Nd3CuAg2O3 (Pm) | ML-HSE06 (remark: 4f levels left out) | estimated band-gap energy 0.0 eV
ordered Ta5Se0.5S1.5 (P4mm) | ML-r²SCAN+rVV10 | Drude plasma frequency 3.3 eV
MnTa2O6 (P4_2/mnm), (110) surface, from the bulk band edges | ML-HSE06 | ionisation energy 7.5 eV
BaPdSb (Pnma) | ML-PBEsol | formation energy -0.9 eV/atom
Li4Na19CaBr24 (P3m1) | ML-r²SCAN+D4 | estimated band-gap energy 0.5 eV
KNa3Li(CN2)2(N3) (P-1) | ML-r2SCAN | εs 7
CuSnF6 (R-3), substitutional antimony impurity at the tin site, optimal growth conditions for forming the defect | ML-r²SCAN with HSE06 band edges (remark: further charges may be stable) | defect formation energy E^f for a mid-gap Fermi level -0.4 eV
34.1Al2O3·51.9HfO2·14.1La2O3 glass | ML-r²SCAN+rVV10 (remark: a learned potential made the glass) | modulus of elasticity 126 GPa
KBiS2 (R-3m) | ML-r²SCAN+rVV10 | effective hole mass 1.5 m₀
KCa8Ge2P11 (P-3m1) | ML-r2SCAN | optical permittivity ε_opt 8
PdSi4O9N2 (P-1) | ML-r2SCAN | average lattice thermal conductivity κL at 300 K without isotope scattering (Boltzmann transport equation, r2SCAN) 5 W m⁻¹ K⁻¹
K6ZnCl8 (Fm-3m) | ML-r²SCAN, quasi-harmonic to first order | average linear CTE at 300 K (r2SCAN) 33 10⁻⁶/K
LiSbS2 (Pnma) | ML-r²SCAN, quasi-harmonic to first order | average linear CTE at 300 K (r2SCAN) 23 10⁻⁶/K
AlSiGe3B3Se4 (R3m) | ML-r²SCAN and r²SCAN+rVV10 | optical permittivity ε_opt 9
Si2MoO5 (P4/nmm) | ML-r2SCAN | effective hole mass 4 m₀
In0.625Al0.375As/CdS0.625Se0.375 heterojunction grown on In0.625Ga0.375As(001) | ML-HSE06 with spin–orbit coupling (remark: this method failed a lab check) | band offset CBM(CdS0.625Se0.375) − CBM(In0.625Al0.375As) -0.3 eV
ScPdAgAu (I-4m2), (116) surface | ML-RPBE | RPBE ΔE_ads(*O) -0.8 eV
Ag2MgGeSe4 (I-42m) | ML-r2SCAN | direction-averaged coefficient of linear thermal expansion (CLTE) at 300 K 6 10⁻⁶/K
GaAs/In0.875Ga0.125As0.3125P0.6875 on In0.75Al0.25P(110) | ML-HSE06 with spin–orbit coupling (remark: this method failed a lab check) | band offset VBM(GaAs) − VBM(In0.875Ga0.125As0.3125P0.6875) 0.2 eV
In0.25Ga0.75P0.375Sb0.625/Zn0.3125Mg0.6875Se heterojunction grown on InP(110) | ML-HSE06 with spin–orbit coupling (remark: this method failed a lab check) | band offset VBM(In0.25Ga0.75P0.375Sb0.625) − VBM(Zn0.3125Mg0.6875Se) 2.1 eV
Sn2Ta2O7 (C2/m) | ML-r²SCAN+U | effective hole mass 1.3 m₀
Si0.85Ge0.15O1.333N0.444 glass | ML-r²SCAN+rVV10 (remark: a learned potential made the glass) | per-atom formation energy -2.2 eV/atom
NiTa on an Al2O3 substrate, interfacial oxygen 7 nm⁻² | ML-r2SCAN (remark: a learned potential made the glass; this method failed a lab check) | EWF 4.5 eV
CaLa5Zn4 (P4/mmm) | ML-r2SCAN | Drude plasma frequency 2.7 eV
amorphous Ge51Sb35Si14 oxide | ML-r²SCAN+rVV10 (remark: a learned potential made the glass) | per-atom formation energy -1.8 eV/atom
Si0.125Ge0.875/Si0.28125Ge0.59375Sn0.125 on Si0.28125Ge0.71875(001) | ML-HSE06 with spin–orbit coupling (remark: this method failed a lab check) | band offset CBM(Si0.28125Ge0.59375Sn0.125) − CBM(Si0.125Ge0.875) -0.1 eV
Ba3Er3Sc5Ni3Bi5 (Cmc21) | ML-r2SCAN | Drude plasma frequency 1.4 eV
Ni3Ba on a ZrO2 substrate | ML-r2SCAN (remark: a learned potential made the glass) | rigid work of separation 1.9 J/m^2
Sr3Zr2Nb2O12 (R-3m) | ML-r2SCAN | effective hole mass 2.4 m₀
GaN covered by La0.6Si0.4O1.7 | ML-r²SCAN with hybrid band edges (remark: a learned potential made the glass; this method failed a lab check) | band offset CBM(La0.6Si0.4O1.7) − CBM(GaN) 2.6 eV
Sm2S4O15 (P-1) | ML-r2SCAN | effective hole mass 20 m₀
Fd-3m LiGa (111)/I4/mmm Bi2O2Se (103) interface | ML-r²SCAN+rVV10 (remark: this method failed a lab check) | ideal work of separation (W_sep) 1.3 J/m^2